Q: What does ML-r2SCAN meta-GGA give for Pd2Sc3Zn in P4/mmm?
A: The elastic constant (C66) is 52.5 GPa.

Q: What does ML-r2SCAN meta-GGA give for Nb2AsN in Cmcm?
A: The elastic constant (C66) is 112.3 GPa.

Q: What does ML-r2SCAN meta-GGA give for Fe4Ni3Rh2 in C2/m?
A: The elastic constant (C66) is 110.3 GPa.

Task: estimate the ML-r2SCAN meta-GGA result for TiFe5P2 in Immm.
Answer: elastic constant (C66) 98.4 GPa

Q: What does ML-r2SCAN meta-GGA give for NbOTi2Zr in P4/mmm?
A: The elastic constant (C66) is 73.8 GPa.

Task: estimate the ML-r2SCAN meta-GGA result for RhV5Pt2 in P-4m2.
Answer: elastic constant (C66) 99.7 GPa

Q: What does ML-r2SCAN+rVV10 give for NaTl4GaTeBr6 in Pnma?
A: The elastic constant (C66) is 8.3 GPa.

Task: estimate the ML-r2SCAN+rVV10 result for Ge3Ni11S2 in I4/mmm.
Answer: elastic constant (C66) 76.2 GPa